A machine-learned model estimated all of the following values to approximate the stated functional; they are not calculations or measurements. Some random noise has been added.

If ML-predicted HSE06 hybrid DFT is used for the defect in diamond-cubic Ge (Fd-3m) made by adding interstitial Co to a vacancy with three Si on neighbouring lattice sites (remark: all defects neutral), the resulting stepwise interstitial binding energy is about 4.2 eV.
In this work, the association energy (neutral pair from neutral constituents, energy cost of separating the pair) for a vacancy of Sn next to Ni on Sn's site in rutile SnO2 (P42/mnm) at the ML-predicted HSE06 hybrid DFT level is about 0.39 eV.
For the work of separation of nickel(111) on tetragonal zirconia-structured zirconia(101) with 0.67 ML of H where the two meet (remark: this method failed a lab check: a work of adhesion's change between two substrates), ML-predicted r2SCAN+rVV10 yields 0.6 J/m2.
For reference, the ML-predicted HSE06 hybrid DFT pair binding energy for neutral pair from neutral constituents (positive if bound) for an interstitial scandium atom next to a ruthenium atom occupying a silicon lattice site in zinc blende SiGe (alloy with ordered site occupancy) is 1.67 eV.
According to ML-predicted HSE06 hybrid DFT, the neutral-interstitial binding energy for a vacancy whose nearest neighbours include two B in diamond cubic Si (Fd-3m) after capturing the Ni_i defect equals about 3.0 eV.
Density functional theory with ML-predicted HSE06 hybrid DFT puts the cluster binding energy (isolated neutral vacancy and dopants minus the neutral cluster) for the vacancy-centred ZnSi3V cluster in diamond-cubic germanium at 1.5 eV.
With the ML-predicted r2SCAN+rVV10 functional, the relaxed work of separation (cost per unit area of detaching the film, with the impurity on the more favourable face) for the aluminum(111)/B-terminated tantalum diboride (0001) interface with 1.4e15 atoms/cm² of Mg (remark: this method has passed no lab check, and failed one on pairs that react) works out to about 1.91 J/m2.
In the ML-predicted HSE06 hybrid DFT description of C on O's site next to interstitial Mn in rutile GeO2 (P42/mnm), the association energy (isolated defects minus complex) for neutral pair from neutral constituents is 4.2 eV.
